Rough figures, taken from calculations and perturbed at random.

In the case of the Zn impurity in Pd at T = 900 K, the solute segregation energy at the strongest trapping site from approximate r²SCAN is -0.3 eV.
Evaluating the unrelaxed separation energy per unit area for 1L-PdSe<sub>2</sub>/Ag(100) with approximate r2SCAN+rVV10 gives 1.15 J/m2.
In this work, the segregation energy relative to the bulk for P for Si in plane 2 (site 4, with 1 Ti and 4 Si as neighbours) at a contact of amorphous Ti0.33Si0.67 on Si, sample 2 at the approximate r2SCAN (VASP, relaxed) level is about -0.55 eV.
In the approximate HSE06 description of the phosphorus–calcium complex (P<sub>N</sub>–Ca<sub>Ga</sub>) in wurtzite GaN (remark: Ca_Ga–P_N can rearrange into a lower defect), the (0/-) thermodynamic transition level below the conduction band edge is about 2.6 eV.
In the case of the vacancy–lanthanum complex (V<sub>O</sub>–La<sub>Hf</sub>) in hafnon (HfSiO<sub>4</sub>), the pair binding energy (positive if bound) for La<sub>Hf</sub>′ + V<sub>O</sub><sup>••</sup> ⇌ (La<sub>Hf</sub>–V<sub>O</sub>)<sup>•</sup> from approximate HSE06 is about 1.2 eV.
For reference, the approximate r2SCAN+rVV10 with HSE06 band edges conduction band lineup (PtTe<sub>2</sub> measured from PtSeTe) for a bilayer with PtTe<sub>2</sub> on top of PtSeTe is -0.49 eV.
